These calculated values have been blurred a little, so none is exact

monoclinic HfO2 (P21/c), Ba_Hf-Sn_Hf / approximate HSE06 (remark: the host may rearrange around Ba_Hf–Sn_Hf(0); the host may rearrange around Ba_Hf(0)) / binding energy ((Ba_Hf–Sn_Hf)^{0} from Ba_Hf^{0} + Sn_Hf^{0}, > 0 is attractive) 1.13 eV
zinc-blende InP (F-43m), O on P's site / approximate HSE06 / (+1/0) CTL above the VBM 1.31 eV
Si, Au_Si-H_i / approximate HSE06 / binding energy ((Au_Si–H_i)^{-1} from Au_Si^{0} + H_i^{-1}, > 0 is attractive) 1.48 eV
zinc-blende GaAs (F-43m), Ga on As's site next to a vacancy of As / approximate HSE06 (remark: Ga_As–v_As(-3) can rearrange into a lower defect; Ga_As–v_As can rearrange into a lower defect; v_As can rearrange into a lower defect) / binding energy (Fermi level at the conduction band minimum, > 0 is attractive) 0.27 eV
α-Al2O3, La_Al-Va_Al / approximate HSE06 (remark: La_Al–v_Al(0) can rearrange into a lower defect; the host may rearrange around La_Al–v_Al(0); La_Al–v_Al can rearrange into a lower defect) / (0/-1) CTL above the VBM 1.85 eV
cubic BN, Mg_B-S_N / approximate HSE06 / (+1/0) CTL above the VBM 0.16 eV
Ge, diffusion of the B_Ge-Va_Ge complex, -1 charge state / approximate r²SCAN (remark: At the lowest form or the saddle a carrier is only weakly bound, and spreads over much of the supercell) / migration barrier for 3D percolation 2.51 eV
CuAu-type InGaAs2, Zn_Ga-Va_In, compositionally ordered alloy / approximate HSE06 (remark: Zn_Ga–v_In(0) can rearrange into a lower defect; the host may rearrange around Zn_Ga–v_In(0); v_In can rearrange into a lower defect) / binding energy ((Zn_Ga–Va_In)^{0} from Zn_Ga^{-1} + Va_In^{0} + h⁺, > 0 is attractive) 1.06 eV